Surrogate-model predictions

surrogate r2SCAN+rVV10 predicts that tetragonal Sn(110) covered by hexagonal MnSb(10-11) has a work per unit area to separate the interface into two free surfaces of 1.48 J/m^2.
surrogate r2SCAN+rVV10 predicts that trigonal MgI2(0001) covered by trigonal Te(10-10) has a work per unit area to separate the interface into two free surfaces of 0.18 J/m^2.